Gd₃H₆BrCl₂ (No. 5), 300 K by ML-r2SCAN+rVV10 → frequency below which heat is carried (50%) 53.7 cm-1